Estimated by a model fitted to DFT

compound, functional, remark, ideal work of separation [J m-2]
half-Heusler HoNiSb(110) on top of cubic CsPbCl₃(110), ML-estimated r²SCAN+rVV10, -, 1.1
C15 ScNi₂(110) on top of rhombohedral TlErS₂(0001), ML-estimated r²SCAN+rVV10, this method failed a lab check: work of separation, 1.38
tetragonal TaTe₄(100) on top of SiO₂(100) [P4₁2₁2], ML-estimated r²SCAN+rVV10, this method failed a lab check: work of separation, 1.04
fcc Co(111) on top of L10 MnPt(001), ML-estimated r²SCAN+rVV10, -, 4.44
orthorhombic InS(010) on top of cubic CdTe(111)B, ML-estimated r²SCAN+rVV10, -, 0.42
tetragonal TmOI(001) on top of rhombohedral CuGaO₂(01-12), ML-estimated r²SCAN+rVV10, -, 0.31
orthorhombic Sr₂Nb₂O₇(010) on top of perovskite CaSnO₃(100), ML-estimated r²SCAN+rVV10, -, 1.19
hexagonal Sc₅Si₃(0001) on top of 1T-PdTe₂(0001), ML-estimated r²SCAN+rVV10, -, 2.37
hexagonal NbSe₂(0001) on top of tetragonal WSi₂(110), ML-estimated r²SCAN+rVV10, -, 1.35
hexagonal Hf(10-10) on top of orthorhombic ScGe₂(010), ML-estimated r²SCAN+rVV10, -, 4.09
P63/m Ti3Se4(10-10) on Fd-3m YNi2(110), ML-estimated r²SCAN+rVV10, -, 2.11
P6/mmm ThNi2(10-11) on Fm-3m NaCl(110), ML-estimated r²SCAN+rVV10, this method failed a lab check: work of separation, 0.66
P4/nmm LaSF(101) on I4/mmm Ba2ZrO4(110), ML-estimated r²SCAN+rVV10, -, 1.13
rhombohedral NiTiO₃(0001) on top of trigonal SrGeTeO₆(0001), ML-estimated r²SCAN+rVV10, -, 1.57
P63/mmc NiSb(0001) on P42/nmc Nb4O5(101), ML-estimated r²SCAN+rVV10, -, 2.62
cubic HfRu(100) on top of emplectite BiCuS₂(001), ML-estimated r²SCAN+rVV10, this method failed a lab check: work of separation, 3.43
cubic TiW(100) [bcc (100)] on top of body-centered tetragonal In(110), ML-estimated r²SCAN+rVV10, -, 2.98
tetragonal TiGa₃(112) on top of fcc Co(110), ML-estimated r²SCAN+rVV10, -, 4.1
Ti(0001) coating on MgWO₄(−111) (wolframite structure), ML-estimated r²SCAN+rVV10, this method failed a lab check: a work of adhesion's change between two substrates, 3.53
half-Heusler LiAlSi(110) on top of cubic InSb(110), ML-estimated r²SCAN+rVV10, -, 0.83
tetragonal Ba₃SiO₅(110) on top of wurtzite-derived Zn₂PN₃(100), ML-estimated r²SCAN+rVV10, -, 1.65
orthorhombic Ir₂Si(001) on top of WC-type ZrTe(10-10), ML-estimated r²SCAN+rVV10, -, 1.52
tetragonal Pt₃Ge(112) on top of rhombohedral Bi(01-12), ML-estimated r²SCAN+rVV10, -, 1.9
NiAs-type RhTe(10-10) on top of tetragonal AlInAs₂(001) [zincblende (100)], ML-estimated r²SCAN+rVV10, this method failed a lab check: work of separation, 0.76
P-3m1 Nd2O2Se(01-11) on Fm-3m LiF(100), ML-estimated r²SCAN+rVV10, -, 0.58
cubic YH₂(111) on top of α2-Ti₃Al(0001), ML-estimated r²SCAN+rVV10, -, 2.32
Pm-3m NdZn(110) on R3m Sb2TeSe2(0001), ML-estimated r²SCAN+rVV10, this method failed a lab check: work of separation, 1.57
Ca(001) coating on MgB-ended MgB₂(10−14) (aluminium diboride structure), ML-estimated r²SCAN+rVV10, "this method has passed no lab check, and failed one on pairs that react", 1.87
Ta(110) on Si-ended V3Si(111) (A15 structure), ML-estimated r²SCAN+rVV10, "this method has passed no lab check, and failed one on pairs that react", 4.66
hexagonal LaGa₂(10-11) on top of rhombohedral Bi₂Te₂Se(0001), ML-estimated r²SCAN+rVV10, this method failed a lab check: work of separation, 0.67
trigonal Ni₂In₃(10-10) on top of rock-salt KF(100), ML-estimated r²SCAN+rVV10, this method failed a lab check: work of separation, 0.33
tetragonal Ir₃Si(001) on top of cubic VN(100), ML-estimated r²SCAN+rVV10, -, 2.86